Machine-learning estimates, not calculations

Crystal, Theory, Remark, Work of separation (WoS) [J m⁻²]
Nd₂O₂Se(01-11) (P-3m1) with a NdS(100) (Fm-3m) overlayer, ML-estimated r²SCAN+rVV10, this method failed a lab check: work of separation, 1.14